Within ML-r2SCAN with HSE06 band edges, the ScSi/GaN(0001) contact (remark: this method failed a lab check) is found to have a φBn of 0.51 eV.
the V2B3/InAlAs2(110) contact was studied in ML-r2SCAN with HSE06 band edges (remark: this method failed a lab check), where its φBn equals 0.39 eV.
Within ML-DFT-r2SCAN, AlNi5SbAs2Os6 (No. 62) is found to have a ΔHf of 0.03 eV/atom.
monolayer WSSe (Se side down)/Al(111) was studied in ML-r2SCAN+rVV10 with HSE06 band edges (remark: this method failed a lab check), where its φBn equals 0.87 eV.
Within ML-DFT-r2SCAN, Y5Tl2B8 (R-3m) is found to have a K0 of 107 GPa.
amorphous Al80La20 oxide was studied in ML-DFT-HSE06 (remark: a learned potential made the glass), where its estimated energy gap including band tails equals 5.29 eV.
Within ML-r2SCAN+rVV10, a film of cubic ScAs(100) on cubic C(100) (remark: this method failed a lab check) is found to have a W_sep of 2.30 J m-2.
Within ML-RPBE, the (0001) surface of Pr2Sb12Ge7 (P-6) is found to have a H adsorption energy (RPBE) of 0.02 eV.
Within ML-DFT-r2SCAN, LaPt23 (No. 223) is found to have a K0 of 244 GPa.
Ra3CaTe4 (Cmmm) was studied in ML-DFT-HSE06, where its estimated bandgap equals 2.38 eV.
the ErBi/Si(111) contact, with interfacial N was studied in ML-DFT-r2SCAN, where its interface energy equals 0.05 J m-2.
Interstitial H in Mg3GeO5 (P21) was studied in an ML model of the study of a defect (r2SCAN, against HSE06's band edges) (remark: further charges may be stable), where its defect formation enthalpy at mid-gap EF under the growth conditions most favourable to the defect equals 0.39 eV.
Within ML-DFT-r2SCAN, TbSeGa (No. 62) is found to have a ΔHf of -1.38 eV/atom.
CaSb2O6 (P-31m) was studied in ML-DFT-r2SCAN, where its direction-averaged phonon thermal conductivity of the isotopically pure crystal at 300 K from the Boltzmann transport equation with r2SCAN equals 13.2 W m-1 K-1.
Within ML-DFT-r2SCAN, amorphous W81Co6La10B3 (remark: a learned potential made the glass) is found to have a gravimetric density of 15.51 g/cm^3.
Within ML-DFT-r2SCAN, SbBrF2 (No. 14) is found to have a ΔHf of -1.87 eV/atom.
Within ML-r2SCAN+rVV10, a film of cubic DyH2(110) on cubic LaAlO3(100) (remark: this method failed a lab check) is found to have a W_sep of 2.16 J m-2.
Within ML-r2SCAN with HSE06 band edges, O vacancy in SrPr2Zr2Sn2O12 (C2/m) (in the growth that favours it most) (remark: further charges may be stable) is found to have an energy of defect formation with the Fermi level at the gap centre of 1.19 eV.
A tin-on-magnesium antisite defect in MgSnAs2 (No. 33) was studied in ML-DFT-HSE06 (remark: further charges may be stable), where its charge-state transition level (0/+) referenced to the VBM equals 1.19 eV.
Ca8Mg2In (No. 33) was studied in ML-DFT-r2SCAN, where its free-carrier plasma frequency equals 2.15 eV.
AgZr on SiO2 was studied in ML-DFT-r2SCAN (remark: a learned potential made the glass; this method failed a lab check), where its effective workfunction Φ_eff equals 3.83 eV.
PbSn0.5Ti0.5O3/SrZr0.5Sn0.5O3, strained to PbTiO3 (001) was studied in an ML model of a dielectric-dependent hybrid+SOC (remark: this method failed a lab check), where its conduction-band edge of the second layer above that of the first layer equals 2.33 eV.
NdSeS(201) surface (No. 62) was studied in ML-DFT-r2SCAN (remark: 4f levels left out), where its ionisation energy equals 4.66 eV.
Within ML-DFT-r2SCAN, AuRh2Se4 (R-3m) is found to have a free-carrier plasma frequency of 2.95 eV.